amorphous Sr8Te76S16
functional: ML-r²SCAN+rVV10
remark: a learned potential made the glass
Young's modulus E: 20 GPa

amorphous Si45Sc16S39
functional: ML-r²SCAN+rVV10
remark: a learned potential made the glass
Young's modulus E: 58 GPa

Se15S85 glass (at.%)
functional: ML-r²SCAN+rVV10
remark: a learned potential made the glass
Young's modulus E: 11 GPa

non-crystalline Fe83W11B6 (at.%)
functional: ML-DFT (r2SCAN)
remark: a learned potential made the glass; the modulus is about 15% above a fully relaxed glass's
Young's modulus E: 157 GPa

In2O3–ZnO–P2O5 glass (62.4 mol% In2O3, 29.1 mol% ZnO, 8.5 mol% P2O5)
functional: ML-r²SCAN+rVV10
remark: a learned potential made the glass
Young's modulus E: 99 GPa

amorphous Ge25Sn4Se71
functional: ML-r²SCAN+rVV10
remark: a learned potential made the glass
Young's modulus E: 14 GPa

Al0.41Si0.4Y0.19O0.31N0.93 glass
functional: ML-r²SCAN+rVV10
remark: a learned potential made the glass
Young's modulus E: 184 GPa

non-crystalline Co40Fe38B22 (at.%)
functional: ML-DFT (r2SCAN)
remark: a learned potential made the glass; the modulus is about 15% above a fully relaxed glass's
Young's modulus E: 185 GPa

Ge43Sb29Te28 glass (at.%)
functional: ML-r²SCAN+rVV10
remark: a learned potential made the glass
Young's modulus E: 37 GPa

Si0.7Zr0.19P0.11O1.44N0.41 glass
functional: ML-r²SCAN+rVV10
remark: a learned potential made the glass
Young's modulus E: 96 GPa

amorphous Hf66Zn20Fe14 oxide
functional: ML-r²SCAN+rVV10
remark: a learned potential made the glass
Young's modulus E: 131 GPa

amorphous Hf75Ge25 oxide
functional: ML-r²SCAN+rVV10
remark: a learned potential made the glass
Young's modulus E: 127 GPa

Ta30Sn23As47 glass (at.%)
functional: ML-r²SCAN+rVV10
remark: a learned potential made the glass
Young's modulus E: 68 GPa

Si0.4Al0.38Y0.22O1.58N0.08 glass
functional: ML-r²SCAN+rVV10
remark: a learned potential made the glass
Young's modulus E: 105 GPa

non-crystalline Ca57Fe30B7P6 (at.%)
functional: ML-DFT (r2SCAN)
remark: a learned potential made the glass; the modulus is about 15% above a fully relaxed glass's
Young's modulus E: 29 GPa

ZrO2–TeO2–Nb2O5–Al2O3 glass (85.4 mol% ZrO2, 10.4 mol% TeO2, 3.1 mol% Nb2O5, 1 mol% Al2O3)
functional: ML-r²SCAN+rVV10
remark: a learned potential made the glass
Young's modulus E: 123 GPa

MgO–WO3 glass (73 mol% MgO, 27 mol% WO3)
functional: ML-r²SCAN+rVV10
remark: a learned potential made the glass
Young's modulus E: 92 GPa

amorphous Se84Ti16 oxynitride with 16% N
functional: ML-r²SCAN+rVV10
remark: a learned potential made the glass
Young's modulus E: 45 GPa

HfO2–SrO–B2O3 glass (91.3 mol% HfO2, 6.2 mol% SrO, 2.6 mol% B2O3)
functional: ML-r²SCAN+rVV10
remark: a learned potential made the glass
Young's modulus E: 138 GPa

Sr43Zr11P46 glass (at.%)
functional: ML-DFT (r2SCAN)
remark: a learned potential made the glass; the modulus is about 15% above a fully relaxed glass's
Young's modulus E: 42 GPa

Al0.85Si0.15O0.6N0.65 glass
functional: ML-r²SCAN+rVV10
remark: a learned potential made the glass
Young's modulus E: 201 GPa

ZrO2–La2O3–TiO2 glass (84.6 mol% ZrO2, 9.9 mol% La2O3, 5.5 mol% TiO2)
functional: ML-r²SCAN+rVV10
remark: a learned potential made the glass
Young's modulus E: 125 GPa

C0.8H0.2 glass (density 2.665 g/cm³)
functional: ML-r²SCAN+rVV10
remark: a learned potential made the glass
Young's modulus E: 480 GPa

Ni58Si33H9 glass (at.%, density 2.538 g/cm³)
functional: ML-r²SCAN+rVV10
remark: a learned potential made the glass
Young's modulus E: 173 GPa